Machine-learning estimates, not calculations

compound & method & remark & result \\
\hline
InP(110) [F-43m] on ScAlO3(001) [Pnma] & ML-predicted r2SCAN+rVV10 & - & work of interfacial separation 0.8 J/m^2 \\
Li(110) on a TaN-ended ε-TaN-type TaN(11−21) substrate & ML-predicted r2SCAN+rVV10 & this method has passed no lab check, and failed one on pairs that react & work of separation (WoS) 2.2 J/m^2 \\
P4/mmm TiAlN2(001) [rock salt (100)] on Pm-3m HoMg(100) & ML-predicted r2SCAN+rVV10 & - & work of interfacial separation 2.2 J/m^2 \\
TiSe(10-10) [P63/mmc] on Cs2P3(001) [Fmmm] & ML-predicted r2SCAN+rVV10 & this method failed a lab check: work of separation & work of interfacial separation 0.3 J/m^2 \\
SrS2(112) [I4/mcm] on KZnF3(100) [Pm-3m] & ML-predicted r2SCAN+rVV10 & - & work of interfacial separation 1.1 J/m^2 \\
MoB2(10-14) [R-3m] on CuS2(110) [Pa-3] & ML-predicted r2SCAN+rVV10 & - & work of interfacial separation 2.6 J/m^2 \\
Cs(110) [Im-3m] on C(110) [Fd-3m] & ML-predicted r2SCAN+rVV10 & this method failed a lab check: work of separation & work of interfacial separation 1.1 J/m^2 \\
TiH2(101) [I4/mmm] on NbP(101) [I41md] & ML-predicted r2SCAN+rVV10 & - & work of interfacial separation 2.5 J/m^2 \\